Surrogate-model predictions

formula  space group  system  theory  result
ferroelectric orthorhombic HfO2  -  Al on Hf's site next to Mo on Hf's site  ML-estimated HSE06  binding energy (positive if they attract) (Al_Hf(0) + Mo_Hf(+2) → Al_Hf–Mo_Hf(+2)) 0.35 eV
α-Al2O3  -  Si_Al-Sn_Al pair  ML-estimated HSE06  binding energy (positive if they attract) (Fermi level at mid-gap) -0.4 eV
α-quartz SiO2  -  lithium interstitial beside a P_Si substitution  ML-predicted HSE06  binding energy (positive if they attract) (between neutral defects) 3.88 eV
β-Ga2O3  -  Te on O's site next to Zr on Ga's site  ML-predicted HSE06  binding energy (Fermi level at mid-gap) -0.23 eV
germanium  -  Ca_Ge-F_i pair  surrogate HSE06  stabilization energy of the pair in Ca_Ge(0) + F_i(+1) → Ca_Ge–F_i(+1) 1.3 eV
wurtzite GaN  -  B substituting for Ga next to a B atom occupying a Ga site  estimated HSE06  neutral complex dissociation energy -0.05 eV
zinc-blende GaSb  F-43m  C substituting for Ga next to Se in place of one Sb atom  ML-estimated HSE06  neutral binding energy 0.91 eV
2H-WS2  -  nearest-neighbour pair of a single Br atom replacing S and a single H interstitial  estimated HSE06  binding energy (Fermi level at mid-gap) 0.12 eV